Rough figures, taken from calculations and perturbed at random.

The table lists the approximate r2SCAN upper bound to the energy barrier for migration in three dimensions for chlorine diffusing interstitially in wurtzite gallium nitride (charge state -1) as about 1.7 eV.
Based on approximate r2SCAN, the upper bound to the energy barrier for migration in three dimensions for oxygen diffusing interstitially in WC-type tantalum nitride (remark: In r2SCAN a form with the displaced host atom further from the guest, or the host further rearranged, lies up to 2.0 eV below the lowest compact form) is estimated at 5.0 eV.
When diffusion of oxygen-site fluorine via oxygen vacancies in monoclinic zirconia (charge state +3) (remark: The guest and the vacancy have formal charges of one sign, so they may repel, and be kept together only by the definition) is treated with approximate r2SCAN, the upper bound to the energy barrier for migration in three dimensions is about 1.9 eV.
If approximate r2SCAN is used for K migration by the interstitial mechanism in InGaAs2 (P-4m2, ordered zinc-blende, charge +1), the resulting upper limit of the migration energy within the (0 0 1) plane is about 1.0 eV.
Property: upper bound to the energy barrier for migration in three dimensions; system: Al migration by the interstitial mechanism in SnO (P4/nmm, tetragonal, charge +3) (remark: The lowest form's or the saddle's largest moves, in the smaller cell and then in HSE06, add up to over 0.8 Å, so HSE06's value is less sure); approximate r2SCAN value: 2.47 eV.
At the approximate r2SCAN level, the upper bound to the energy barrier for migration in three dimensions for diffusion of beryllium-site titanium via beryllium vacancies in wurtzite beryllium oxide (charge state 0) is about 2.6 eV.
Applied to diffusion of oxygen-site chlorine via oxygen vacancies in θ-alumina (charge state +1) (remark: At the highest saddle the closed shell isn't the lowest electronic state), approximate r2SCAN gives the upper bound to the energy barrier for migration in three dimensions as 5.34 eV.
With approximate r2SCAN, the upper bound to the energy barrier for migration in three dimensions for Au migration by the interstitial mechanism in InGaZnO4 (P2/m, ordered crystalline, charge +1) (remark: r2SCAN's barrier changed by +0.31 eV from the smaller supercell to the larger, so it may not be converged in the cell's size) is 2.9 eV.
For the upper limit of the migration energy within the (0 1 0) plane for bromine diffusing interstitially in ordered ferroelectric HZO (charge state -1) (remark: In r2SCAN a form with the displaced host atom further from the guest, or the host further rearranged, lies up to 0.6 eV below the lowest compact form), the approximate r2SCAN value is 1.10 eV.
For diffusion of oxygen-site sulfur via oxygen vacancies in tetragonal tin monoxide (charge state 0) (remark: The lowest form's or the saddle's largest moves, in the smaller cell and then in HSE06, add up to over 0.8 Å, so HSE06's value is less sure), the approximate r2SCAN upper bound to the energy barrier for migration in three dimensions is about 2.6 eV.
Result for nickel diffusing interstitially in monoclinic hafnium oxide (charge state 0), approximate r2SCAN level, upper bound to the energy barrier for migration in three dimensions: about 3.33 eV.
The value we adopt for the approximate r2SCAN upper bound to the energy barrier for migration in three dimensions of cobalt diffusing interstitially in wurtzite aluminum nitride (charge state 0, unpaired electrons: 1) (remark: The lowest form's or the saddle's largest moves, in the smaller cell and then in HSE06, add up to over 0.8 Å, so HSE06's value is less sure) is 2.57 eV.
Note on lithium diffusing interstitially in rutile tin dioxide (charge state +1): upper bound to the energy barrier for migration in three dimensions with approximate r2SCAN is 2.10 eV.
